| Crystal | Functional | Result |
|---|---|---|
| P-4m2 HgCdTe2(100) [zincblende (110)] on Pbcm TlF(100) | ML-r2SCAN+rVV10 with HSE06 band edges | valence-band edge of HgCdTe₂ above that of TlF 1.19 eV |
| I41/amd YPO4(100) on P-3m1 BaMg2P2(0001) | ML-r2SCAN+rVV10 with HSE06 band edges | valence-band edge of YPO₄ above that of BaMg₂P₂ -4.22 eV |
| tetragonal HgCdTe₂ (100) [zincblende (110)]/orthorhombic Pb₂OClF (010) | ML-r2SCAN+rVV10 with HSE06 band edges | valence-band edge of HgCdTe₂ above that of Pb₂OClF 2.06 eV |
| orthorhombic CaTiO₃ (010)/monoclinic Lu₂WO₆ (101), lattice match 2 | ML-r2SCAN+rVV10 with HSE06 band edges | valence-band edge of CaTiO₃ above that of Lu₂WO₆ 0.55 eV |
| trigonal MgBe₂N₂ (0001)/rhombohedral LaSb₅O₁₂ (101̄4) | ML-r2SCAN+rVV10 with HSE06 band edges | valence-band edge of MgBe₂N₂ above that of LaSb₅O₁₂ 2.15 eV |
| hexagonal WS₂ (0001)/tetragonal Ca₄As₂O (001) | ML-r2SCAN+rVV10 with HSE06 band edges | valence-band edge of WS₂ above that of Ca₄As₂O -0.76 eV |
| wurtzite-derived Mg₂PN₃ (100)/tetragonal Si₃Ge (112) [diamond structure (110)] | ML-r2SCAN+rVV10 with HSE06 band edges | valence-band edge of Mg₂PN₃ above that of Si₃Ge -1.69 eV |
| hexagonal LaSeF (0001)/InSe (0001) (P6̄m2) | ML-r2SCAN+rVV10 with HSE06 band edges | valence-band edge of LaSeF above that of InSe 0.82 eV |
| hexagonal WS₂ (0001)/rhombohedral BiI₃ (011̄2) | ML-r2SCAN+rVV10 with HSE06 band edges | valence-band edge of WS₂ above that of BiI₃ 1.14 eV |
| rhombohedral MgPSe₃ (0001)/orthorhombic BeSiN₂ (010) | ML-r2SCAN+rVV10 with HSE06 band edges | valence-band edge of MgPSe₃ above that of BeSiN₂ 0.68 eV |
| rhombohedral ScBO₃ (101̄4)/orthorhombic Zn₂SnO₄ (100) [spinel (110)], lattice match 2 | ML-r2SCAN+rVV10 with HSE06 band edges | valence-band edge of ScBO₃ above that of Zn₂SnO₄ -0.98 eV |
| chalcopyrite CaGeN₂ (101)/tetragonal CuInSe₂ (101) | ML-r2SCAN+rVV10 with HSE06 band edges | valence-band edge of CaGeN₂ above that of CuInSe₂ -0.74 eV |
| hexagonal InN (101̄0)/orthorhombic Ca₃GeO (110) | ML-r2SCAN+rVV10 with HSE06 band edges | valence-band edge of InN above that of Ca₃GeO -1.66 eV |
| tetragonal Zr₃GeO₈ (101)/InSe (0001) (P6₃/mmc) | ML-r2SCAN+rVV10 with HSE06 band edges | valence-band edge of Zr₃GeO₈ above that of InSe -1.41 eV |
| Pca21 HfO2(210) on Fm-3m SrSe(100) | ML-r2SCAN+rVV10 with HSE06 band edges | valence-band edge of HfO₂ above that of SrSe -2.34 eV |
| cubic KTaO₃ (110)/orthorhombic CaTiO₃ (001) | ML-r2SCAN+rVV10 with HSE06 band edges | valence-band edge of KTaO₃ above that of CaTiO₃ 0.11 eV |